Estimates for ideal, clean interfaces

{"compound": "I41/amd YSi2(103) on C2/m In2Ge2O7(110)", "method": "surrogate r2SCAN+rVV10", "remark": "this method failed a lab check: work of separation", "W_sep [J/m²]": 1.38}
{"compound": "K₃P(101̄0) [P6₃/mmc] covered by Pd₂Ge(112̄1) [P6̄2m]", "method": "surrogate r2SCAN+rVV10", "remark": "this method failed a lab check: work of separation", "W_sep [J/m²]": 0.95}
{"compound": "Re(101̄0) [P6₃/mmc] covered by Hf₃AlN(001) [Cmcm]", "method": "surrogate r2SCAN+rVV10", "W_sep [J/m²]": 4.42}
{"compound": "SiC(111)B [F4̄3m] covered by AlN(0001)B [P6₃mc]", "method": "surrogate r2SCAN+rVV10", "W_sep [J/m²]": 3.9}
{"compound": "Bi₂MoO₆(110) [Pca2₁] covered by Pd(100) [Fm3̄m]", "method": "surrogate r2SCAN+rVV10", "remark": "this method failed a lab check: work of separation", "W_sep [J/m²]": 1.22}
{"compound": "Sc(0001) coating on cubic perovskite-structured KTaO₃(110)", "method": "surrogate r2SCAN+rVV10", "remark": "this method failed a lab check: a work of adhesion's change between two substrates", "W_sep [J/m²]": 2.41}
{"compound": "P63/mmc Re(10-11) on Pmmn Ag3Sn(001)", "method": "surrogate r2SCAN+rVV10", "W_sep [J/m²]": 3.27}
{"compound": "Re(0001) coating on K-ended cubic perovskite-structured KMgF₃(001)", "method": "surrogate r2SCAN+rVV10", "remark": "this method failed a lab check: a work of adhesion's change between two substrates", "W_sep [J/m²]": 0.29}
{"compound": "InSb(100) [F4̄3m] covered by TiW(100) [Fd3̄m] [bcc (100)]", "method": "surrogate r2SCAN+rVV10", "remark": "this method failed a lab check: work of separation", "W_sep [J/m²]": 2.94}
{"compound": "P6/mmm MgB2(10-11) on P63/mmc Nb2GaC(0001)", "method": "surrogate r2SCAN+rVV10", "W_sep [J/m²]": 4.16}
{"compound": "TlBr(110) [Pm3̄m] covered by CaS(100) [Fm3̄m]", "method": "surrogate r2SCAN+rVV10", "W_sep [J/m²]": 0.4}
{"compound": "Fm-3m BaTe(100) on P63mc BeO(11-20)", "method": "surrogate r2SCAN+rVV10", "W_sep [J/m²]": 0.36}
{"compound": "W(110) coating on pseudobrookite-structured Ta₃N₅(011)", "method": "surrogate r2SCAN+rVV10", "remark": "this method failed its lab check", "W_sep [J/m²]": 2.56}
{"compound": "ScPd₃(111) [Pm3̄m] covered by Hf(101̄1) [P6₃/mmc]", "method": "surrogate r2SCAN+rVV10", "W_sep [J/m²]": 3.9}
{"compound": "CuAl₂(110) [I4/mcm] covered by W₅Si₃(110) [I4/mcm]", "method": "surrogate r2SCAN+rVV10", "W_sep [J/m²]": 3.45}
{"compound": "P213 PdGa(111) on P63/mmc Tm(0001)", "method": "surrogate r2SCAN+rVV10", "W_sep [J/m²]": 3.76}
{"compound": "ThNi₂(101̄1) [P6/mmm] covered by HoRh(110) [Pm3̄m]", "method": "surrogate r2SCAN+rVV10", "W_sep [J/m²]": 2.78}
{"compound": "CoGe₂(111) [Cmce] covered by SrPd₂(100) [Fd3̄m]", "method": "surrogate r2SCAN+rVV10", "W_sep [J/m²]": 2.55}
{"compound": "Th(110) [Fm3̄m] covered by AcH₂(111) [Fm3̄m]", "method": "surrogate r2SCAN+rVV10", "W_sep [J/m²]": 1.6}
{"compound": "TeO₂(100) [P4₁2₁2] covered by BeS(100) [F4̄3m]", "method": "surrogate r2SCAN+rVV10", "W_sep [J/m²]": 1.2}
{"compound": "TmAu(110) [Pm3̄m] covered by As(0001) [R3̄m]", "method": "surrogate r2SCAN+rVV10", "W_sep [J/m²]": 1.62}
{"compound": "Ba₂ZrO₄(001) [I4/mmm] covered by Cu(111) [Fm3̄m]", "method": "surrogate r2SCAN+rVV10", "remark": "this method failed a lab check: work of separation", "W_sep [J/m²]": 0.87}
{"compound": "Pt(001) coating on CuAl2-structured Mo₂B(101)", "method": "surrogate r2SCAN+rVV10", "remark": "this method has passed no lab check, and failed one on pairs that react", "W_sep [J/m²]": 5.44}
{"compound": "HoTl(100) [Pm3̄m] covered by Y₃Ge₅(011) [Fdd2]", "method": "surrogate r2SCAN+rVV10", "W_sep [J/m²]": 2.42}